A fitted model's guesses for known or invented materials (not simulated directly).

formula & space group & functional & result \\
\hline
TaHfBiO$_6$(010) surface & Pna2$_1$ & ML-r2SCAN & ionisation energy 6.56 eV \\
ordered Hf$_{0.5}$Ti$_{1.5}$Fe & P4/mmm & ML-r2SCAN & ħω_p 3.76 eV \\